## Li3BN2 (space group P21/c), Se on N's site
ML-HSE06 results
remark: further charges may be stable
acceptor level (-/0) above Ev: 3.42 eV

## interface of CaSnO3 with BiLuO3 on AgTa0.25Sb0.75O3(001)
an ML model of a dielectric-dependent hybrid with spin–orbit coupling results
remark: this method failed a lab check
barrier height for electrons going from the first layer to the second layer: 0.55 eV

## Ta0.55Si0.45O1.711N0.376 glass
ML-r²SCAN with HSE06's shift results
remark: a learned potential made the glass; this method failed a lab check
predicted Tauc gap energy ET: 3.98 eV

## I4/mcm Ir3Si(001) on P63mc BeO(11-20)
ML-r²SCAN+rVV10 with HSE06 band edges results
remark: this method failed a lab check
Schottky barrier Φn: 5.30 eV

## triclinic C22H24N4O8 (space group P-1), (0 0 1) surface plane, from the bulk band edges
ML-HSE06 results
ionization potential (IP): 6.00 eV

## trigonal V10Ga6C (space group P-31m)
ML-r2SCAN results
predicted energy band gap: 0.00 eV

## tetragonal Sc8Ta7TcSb8O48 (space group P42nm)
ML-HSE06 results
predicted energy band gap: 2.21 eV

## monoclinic K3ScGd2Te6 (space group C2/m)
ML-r²SCAN+rVV10 results
predicted energy band gap: 1.47 eV

## Re (0001) deposited on anti-rutile-type Ti2N (111)
ML-r²SCAN+rVV10 results
remark: this method failed a lab check
interfacial work of separation: 3.87 J/m²

## crystalline GaW/a-ZrO2 interface, interfacial oxygen 7 nm⁻²
ML-r2SCAN results
remark: a learned potential made the glass
unrelaxed Wad: 2.57 J/m²

## orthorhombic YAuGa (space group Pnma)
ML-r2SCAN results
electrical resistivity at 300 K: 38.1 micro-ohm cm

## interface of In0.0625Al0.5625Ga0.375N with In0.125Al0.375Ga0.5N on AlN(0001)
ML-HSE06 with spin–orbit coupling results
remark: this method failed a lab check
barrier height for electrons going from the first layer to the second layer: -0.44 eV

## triclinic GeAs4Se8 (space group P1)
ML-GW (G0W0 from r²SCAN) results
predicted energy band gap: 1.69 eV

## orthorhombic K2MnV2O6Br2 (space group Cmm2)
ML-r²SCAN+U results
remark: without LO-TO splitting
highest optical phonon frequency at Γ: 986 cm-1

## Pt2Si (100) (I4/mmm) on top of SrSb2O6 (10-12) (P-31m)
ML-r²SCAN+rVV10 with HSE06 band edges results
remark: this method failed a lab check
Schottky barrier Φn: 1.21 eV

## trigonal YScRuO6 (space group P-31c), neutral V_{O}, at the O-rich extreme
ML-r2SCAN results
defect formation enthalpy ΔHf: 1.26 eV

## film of Ti4P3 on GaN (000-1)
ML-r²SCAN with HSE06 band edges results
remark: this method failed a lab check
Schottky barrier Φn: 0.69 eV

## orthorhombic Sc3Rh2Al9 (space group Immm)
ML-r2SCAN results
shear modulus μ: 74 GPa

## SrHfWO6 (space group P-31c), Hf on W's site, in the growth that favours it most
ML-r²SCAN with HSE06 band edges results
remark: further charges may be stable
ΔHf (EF = E_VBM + Eg/2): 1.55 eV

## triclinic NH4Si3O4(BO4) (space group P-1)
ML-r2SCAN results
electron band mass: 0.53 m0

## RuGa2 (010) (Fddd) covered by La (111) (Fm-3m)
ML-r²SCAN+rVV10 results
remark: this method failed a lab check
interfacial work of separation: 3.05 J/m²

## orthorhombic ZrPdCu2 (space group Pmmn)
ML-r2SCAN results
bulk modulus B: 157 GPa

## amorphous Al0.9Ti0.1O1.55 on 4H-SiC
ML-r²SCAN with hybrid band edges results
remark: a learned potential made the glass; this method failed a lab check
barrier height for electrons going from the semiconductor to the insulator: 0.72 eV

## monolayer InSe/Re (0001)
ML-r²SCAN+rVV10 with HSE06 band edges results
remark: this method failed a lab check
Schottky barrier Φn: 0.68 eV